Learned estimates of DFT results for known or invented materials

Formula; Space group; Functional; Estimated E_gap [eV]
K₄SrY₆S₁₂; C2/m; ML-HSE06; 3.1
HgZn(OCN)₄; I4̄; ML-HSE06; 4.9
Cu₆ThO₈; Fm3̄m; ML-DD-r2SCANH with spin-orbit coupling; 2.6
Li₉Nb₃Al₆O₁₉; R3c; ML-HSE06; 2.0